{"compound": "amorphous Hf56Zr31Lu13 oxide", "method": "ML-r2SCAN with HSE06's shift", "remark": "a learned potential made the glass; this method failed a lab check", "predicted Tauc-plot optical bandgap [eV]": 5.28}
{"compound": "intermetallic TiMn₂Rh", "space_group": "P4mm", "method": "ML-r²SCAN", "formation energy from the elements [eV atom⁻¹]": -0.42}